| formula | functional | remark | work of separation [J/m²] |
|---|---|---|---|
| hexagonal C(0001)/tetragonal CoPt(001) junction | ML-r2SCAN+rVV10 | this method failed a lab check | 0.79 |
| tetragonal MnIr(112)/scheelite-type AgReO4(001) junction, lattice match 2 | ML-r2SCAN+rVV10 | this method failed a lab check | 1.84 |
| cubic Co2MnSi(111)/orthorhombic BaCl2(100) junction | ML-r2SCAN+rVV10 | this method failed a lab check | 0.84 |
| face-centered cubic Al(111)/cubic Ir(100) junction, lattice match 2 | ML-r2SCAN+rVV10 | this method failed a lab check | 6.03 |